* glassy Si$_{0.7}$Al$_{0.23}$Y$_{0.07}$O$_{1.85}$: ML-DFT (r2SCAN) (remark: a learned potential made the glass) formation energy per atom (ΔE$_{f}$) -3.01 eV/atom
* glassy aluminum oxynitride (N/(N+O) = 0.37): ML-DFT (r2SCAN) (remark: a learned potential made the glass) formation energy per atom (ΔE$_{f}$) -2.34 eV/atom
* glassy Se$_{0.79}$As$_{0.14}$Si$_{0.07}$: ML-r²SCAN+D3 (remark: a learned potential made the glass) formation energy per atom (ΔE$_{f}$) -0.05 eV/atom
* glassy Ga$_{0.35}$Ge$_{0.29}$S$_{0.27}$Si$_{0.09}$: ML-r²SCAN+D3 (remark: a learned potential made the glass) formation energy per atom (ΔE$_{f}$) -0.33 eV/atom
* glassy Te$_{0.65}$Ga$_{0.26}$Sb$_{0.09}$: ML-r²SCAN+D3 (remark: a learned potential made the glass) formation energy per atom (ΔE$_{f}$) -0.17 eV/atom
* glassy yttrium silicon oxynitride (Si/(Y+Si) = 0.23, N/(N+O) = 0.18): ML-DFT (r2SCAN) (remark: a learned potential made the glass) formation energy per atom (ΔE$_{f}$) -3.17 eV/atom
* glassy magnesium silicon yttrium titanium oxynitride (Si/(Mg+Si+Y+Ti) = 0.37, Y/(Mg+Si+Y+Ti) = 0.14, Ti/(Mg+Si+Y+Ti) = 0.06, N/(N+O) = 0.4): ML-DFT (r2SCAN) (remark: a learned potential made the glass) formation energy per atom (ΔE$_{f}$) -2.30 eV/atom
* glassy Y$_{0.44}$Al$_{0.4}$Si$_{0.16}$O$_{1.58}$: ML-DFT (r2SCAN) (remark: a learned potential made the glass) formation energy per atom (ΔE$_{f}$) -3.41 eV/atom
* amorphous Ge33As9Te45Se13: ML-r²SCAN+D3 (remark: a learned potential made the glass) formation energy per atom (ΔE$_{f}$) 0.03 eV/atom
* glassy Si$_{0.5}$Y$_{0.36}$Mg$_{0.14}$O$_{1.68}$: ML-DFT (r2SCAN) (remark: a learned potential made the glass) formation energy per atom (ΔE$_{f}$) -3.26 eV/atom
* glassy La$_{0.64}$Sr$_{0.36}$O$_{1.32}$: ML-DFT (r2SCAN) (remark: a learned potential made the glass) formation energy per atom (ΔE$_{f}$) -3.05 eV/atom
* glassy silicon lanthanum magnesium oxynitride (La/(Si+La+Mg) = 0.15, Mg/(Si+La+Mg) = 0.06, N/(N+O) = 0.12): ML-DFT (r2SCAN) (remark: a learned potential made the glass) formation energy per atom (ΔE$_{f}$) -2.78 eV/atom
* amorphous As16Ga15Si55Se14: ML-r²SCAN+D3 (remark: a learned potential made the glass) formation energy per atom (ΔE$_{f}$) -0.29 eV/atom
* glassy Al$_{0.47}$Si$_{0.33}$Sc$_{0.13}$Mg$_{0.07}$O$_{1.63}$: ML-DFT (r2SCAN) (remark: a learned potential made the glass) formation energy per atom (ΔE$_{f}$) -3.11 eV/atom
* amorphous Ge31Se52S17: ML-r²SCAN+D3 (remark: a learned potential made the glass) formation energy per atom (ΔE$_{f}$) -0.18 eV/atom
* glassy strontium tellurium oxynitride (Te/(Sr+Te) = 0.17, N/(N+O) = 0.35): ML-DFT (r2SCAN) (remark: a learned potential made the glass) formation energy per atom (ΔE$_{f}$) -1.97 eV/atom